Neural-network predictions for known or invented materials (not first-principles results):

When FrH₄LiNa₂ in P4̄ is calculated with ML-DFT-r2SCAN, the hole mass is 1.97 m_e.

When a-S-As-Ge (24 at.% As and 14 at.% Ge, balance S) is calculated with an ML model of a learned potential, the density is 2.74 g/cm³.

We ran ML-r2SCAN+rVV10 on LuMo₂NaO₈ in I4̄ and found that its estimated band gap is 3.42 eV.

We ran ML-r2SCAN+rVV10 on ordered Zr₀.₅Ti₀.₅RhSb in P3m1 (at T = 300 K) and found that its isotopically pure lattice thermal conductivity is 13.9 W/(m K).

When the (101̄) Cs₃MoSb₄Se₁₅Ti₂ surface in P1̄ is calculated with ML-DFT-r2SCAN, the ionization energy is 4.24 eV.

When the (0001) O₈Ra₃Si₂Sr surface in P3̄m1 is calculated with an ML model of the study of adsorption in HSE06+D4 (starting from r2SCAN+rVV10's structures), the adsorption energy of S by HSE06+D4 is 0.48 eV.

We ran ML-DFT-r2SCAN on In₄PtYb in Cmcm and found that its plasma frequency is 4.22 eV.

We ran ML-r2SCANh on a neutral S vacancy in SiAsS in Pnna (S-rich) and found that its formation energy is 2.53 eV.

We ran ML-r2SCAN+rVV10 on amorphous zinc indium silicon hafnium oxide (Zn₀.₄₅In₀.₂₆Si₀.₂₃Hf₀.₀₆O₁.₄₂) (remark: a learned potential made the glass) and found that its Young's modulus is 95 GPa.

We ran ML-r2SCAN+rVV10 on amorphous lanthanum titanium silicon oxide (La₀.₄₇Ti₀.₄₅Si₀.₀₈O₁.₇₆₅) (remark: a learned potential made the glass) and found that its Young's modulus is 92 GPa.

We ran ML-DFT-HSE06 on Bi₁₂O₄₁Ru₁₂ in I4̄m2 and found that its estimated band gap is 0.29 eV.

When BaGa₂O₆ in P3̄1m is calculated with ML-DFT-r2SCAN, the mean lattice thermal conductivity with one isotope of each element at 300 K by the Boltzmann equation in r2SCAN is 5.2 W/(m K).

When a-Se-Ge-S (28 at.% Ge and 17 at.% S, balance Se) is calculated with ML-r2SCAN with HSE06's shift (remark: a learned potential made the glass; this method failed a lab check), the estimated Tauc gap is 1.82 eV.

When Sn-Zn-In metallic glass (25 at.% Zn and 18 at.% In, balance Sn) is calculated with ML-r2SCAN with HSE06's shift (remark: a learned potential made the glass; this method failed a lab check), the estimated Tauc gap is 0.69 eV.

We ran ML-DFT-r2SCAN on AuGe₂MgSr in I4̄m2 and found that its bulk modulus is 67 GPa.

When amorphous Si54B29H10C7 at 2.414 g/cm³ is calculated with ML-r2SCAN+rVV10 (remark: a learned potential made the glass), the formation energy is 0.28 eV/atom.